Output of a DFT surrogate (not calculations).

Compound & Symmetry & Method & Universal anisotropy index \\
\hline
monoclinic LaAl$_{2}$Ni$_{16}$P$_{8}$ & P2/m & ML-DFT-r2SCAN & 0.13 \\
CaLu2SiO6 & Cc & ML-DFT-r2SCAN & 0.6 \\
hexagonal Nb$_{4}$AuGeC$_{2}$ & P-6m2 & ML-DFT-r2SCAN & 0.5 \\
monoclinic Mn$_{4}$Ga$_{3}$Ni$_{8}$Au & P2/m & ML-DFT-r2SCAN & 2.3 \\
rhombohedral Ca$_{2}$ScSbO$_{6}$ & R3 & ML-DFT-r2SCAN & 0.14 \\
orthorhombic SmNiGe$_{3}$ & Cmmm & ML-DFT-r2SCAN & 0.12 \\
Y3IrC & Cmcm & ML-DFT-r2SCAN & 0.9 \\
monoclinic Ba$_{3}$Sr$_{2}$CaTe$_{6}$ & C2/m & ML-r2SCAN+rVV10 & 1.4 \\
tetragonal BaNi$_{2}$Ti & P-4m2 & ML-DFT-r2SCAN & 3 \\
monoclinic InB$_{5}$O$_{9}$ & P2$_{1}$/c & ML-DFT-r2SCAN & 2.2 \\
triclinic Cs$_{3}$Zr$_{2}$Cu$_{2}$SbSe$_{2}$S$_{6}$ & P-1 & ML-DFT-r2SCAN & 1.4 \\
monoclinic CsTiP$_{2}$O$_{7}$ & P2$_{1}$/c & ML-r2SCAN+U & 0.7 \\
La2CoInBi & P4/mmm & ML-r2SCAN+rVV10 & 0.8 \\
tetragonal Rb$_{2}$NiF$_{4}$ & P-4m2 & ML-r2SCAN+U & 0.4 \\
monoclinic CoLa$_{3}$Ge$_{4}$ & Pm & ML-DFT-r2SCAN & 0.4 \\
triclinic Lu$_{4}$Hf$_{3}$O$_{12}$ & P-1 & ML-DFT-r2SCAN & 0.3 \\